Surrogate-model predictions

| Compound | Symmetry | Case | Method | Result |
|---|---|---|---|---|
| ceria (CeO2) | Fm-3m | substitutional Be on the Ce site with the Co interstitial as its nearest neighbour | ML-predicted HSE06 | stabilization energy of the pair in Be_Ce(-2) + Co_i(+3) → Be_Ce–Co_i(+1) 2.58 eV |
| zinc-blende AlAs | - | V_As-Cl_i complex | surrogate HSE06 | defect-pair binding energy for v_As(+1) + Cl_i(-1) → v_As–Cl_i(0) 2.27 eV |
| C54 TiSi2 | - | Au_Si–V_Si pair | surrogate r2SCAN | migration barrier 1.27 eV |
| sinoite (Si2N2O) | - | Cu_Si substitution next to S substituting for O | surrogate HSE06 | binding energy evaluated at the conduction band's bottom 0.32 eV |